ML-r2SCAN+rVV10 predicts that amorphous tin gallium boron oxide (Ga/(Sn+Ga+B) = 0.21, B/(Sn+Ga+B) = 0.2) (remark: a learned potential made the glass) has a formation energy relative to the pure elements of -1.90 eV atom⁻¹. ML-r2SCAN+rVV10 gives amorphous Hf-Zr-Ti-O (cation ratio Hf:Zr:Ti = 58:31:11) (remark: a learned potential made the glass) a mass density of 7.70 g/cm³. ML-r2SCAN gives Al9Ge5La6Ni3Zn [No. 87] a predicted electronic band gap of 0.00 eV. ML-PBEsol+U gives KO8PuS2 [No. 2] an electronic dielectric constant of 2.99. ML-r2SCAN predicts that the (001) AgCd2InSe4 surface [No. 121] has a surface energy σ of 0.42 J/m2. ML-r2SCAN gives the (001) surface of Ti3Zr5C2 [Ibam] a surface energy σ of 1.83 J/m2. ML-r2SCAN+rVV10 predicts that Pd (001) deposited on Ga-terminated Ti2GaC (0001) (remark: this method failed a lab check) has an ideal work of separation of 4.41 J/m2. ML-r2SCAN+rVV10 gives YH2ClO6 [P21/c] a shear modulus G of 29.0 GPa. ML-HSE06 predicts that CuO6P2Te [No. 2] has an electronic dielectric constant of 3.28. ML-r2SCAN with HSE06 band edges predicts that an Al(Si) center in sillenite-type Bi12O20Si (remark: further charges may be stable) has a trap level Et − Ev (0/−) of 0.42 eV. ML-r2SCAN with HSE06's shift predicts that amorphous silicon aluminum zinc oxide (Al/(Si+Al+Zn) = 0.32, Zn/(Si+Al+Zn) = 0.11) (remark: a learned potential made the glass; this method failed a lab check) has a predicted Tauc bandgap Eg of 5.51 eV. ML-r2SCAN+rVV10 gives Pd (001) deposited on TaN-terminated ε-TaN-structured TaN (0001) (remark: this method failed a lab check) an ideal work of separation of 2.70 J/m2. ML-r2SCAN with HSE06 band edges predicts that a Vac(Sb) center in AuGa3K3Rb3Sb2 [No. 2] (remark: further charges may be stable) has a trap level Et − Ev (0/−) of 1.24 eV. ML-r2SCAN+rVV10 predicts that Cs4V3Sb3Se6S8 [C2/c] (at 300 K) has an isotopically pure κph of 0.36 W/(m·K). ML-r2SCAN predicts that Hf14N8ZnZr2 [No. 227] has a bulk modulus K of 188 GPa. an ML model of the study of adsorption in HSE06 (starting from r2SCAN's structures) predicts that the (110) Be2C2Ta surface [No. 127] has an energy of fluorine adsorption with the Heyd–Scuseria–Ernzerhof (HSE06) functional of -1.65 eV. ML-r2SCAN predicts that Ga6La2SrZr3 [No. 107] has an enthalpy of formation of -0.53 eV atom⁻¹. ML-r2SCAN gives Ca4Zn2NiAgAu4 [P-1] a bulk modulus K of 66 GPa. ML-r2SCAN gives the (310) surface of U4Hf5C9 [C2/m] a vacuum work function of 2.87 eV. ML-RPBE predicts that the (0001) S2Sc4Se surface [No. 166] has a RPBE ΔE_ads(*H) of -1.08 eV. ML-r2SCAN+rVV10 predicts that As2SbSn3 [No. 139] has a bulk modulus K of 68 GPa. ML-r2SCAN+rVV10 gives amorphous Ti-Si-O (cation ratio Ti:Si = 76:24) (remark: a learned potential made the glass) a Young's modulus of 99 GPa. ML-r2SCAN+rVV10 gives amorphous Si:H (24 at.% H, 1.791 g/cc) (remark: a learned potential made the glass) a formation energy relative to the pure elements of 0.25 eV atom⁻¹. an ML model of a dielectric-dependent hybrid with spin–orbit coupling predicts that β-Al1.25In0.5Ga0.25O3/β-Al1.5In0.5O3 on β-Ga2O3(010) (remark: this method failed a lab check) has a valence-band offset (β-Al1.25In0.5Ga0.25O3 minus β-Al1.5In0.5O3) of 0.08 eV. ML-r2SCAN+rVV10 gives kesterite-type Cu2HgSe4Sn a shear modulus G of 21.2 GPa. ML-r2SCAN gives Ca2Fe3Se [No. 166] a free-carrier plasma frequency of 2.06 eV. ML-r2SCAN gives Sc3PtPd2Nb3 [P-62m] a shear modulus G of 45.5 GPa. ML-r2SCAN gives a Vac(O)^{0} center in InO4Ta [No. 13] (O-rich growth conditions) a defect formation energy of 5.04 eV. ML-r2SCAN and r2SCAN+rVV10 predicts that CdMg4Te5 [No. 156] has an electronic dielectric constant of 5.42. ML-r2SCAN gives the (100) C4INi2Y3 surface [No. 38] a surface energy σ of 0.53 J/m2. ML-r2SCAN predicts that Li2S3Sn2 [No. 2] (temperature: 300) has a lattice contribution to the thermal conductivity at 300 K (directional average, single isotope per element, r2SCAN + BTE) of 1.19 W/(m·K). ML-r2SCAN+rVV10 predicts that bilayer GaSiS3 (remark: this method failed a lab check) has a W_sep of 0.248 J/m2.